# Approximate values from a learned model for possibly hypothetical materials

We ran ML-r2SCAN+U and HSE06 on Tl3FeF6 [R-3] and found that its electronic permittivity is 3.2.

When monoclinic hafnium thorium zinc germanide (HfTh₂Zn₄Ge₆) [Pm] is calculated with ML-r2SCAN, the shear modulus is 51 GPa.

We ran ML-r2SCAN on triclinic Ga₂Si₄O₁₁ [P1̄] and found that its static dielectric constant is 5.3.

When P-43m Cu3TaSe4(100) on Pbca HfO2(001) is calculated with ML-r2SCAN+rVV10 with HSE06 band edges, the valence offset (film less substrate) is 3.4 eV.

We ran ML-r2SCAN+rVV10 on I-42d ZnSnP2(100) on P2/c YTaO4(001) (remark: this method failed a lab check) and found that its work of separation is 0.6 J/m².

We ran ML-r2SCAN on orthorhombic Cu₈GeS₆(100) surface [Pna2₁] and found that its ionization potential is 5.2 eV.

We ran ML-r2SCAN on an amorphous SiO₂/HfO₂ stack with an oxide layer whose cations are 75% aluminum and 25% mercury (remark: a learned potential made the glass; this method failed a lab check; the HfO2 is largely crystalline) and found that its threshold shift is -0.34 V.

When CdV3O8 [C2] is calculated with ML-r2SCAN+U (remark: without LO-TO splitting), the highest zone-center phonon frequency is 978 cm⁻¹.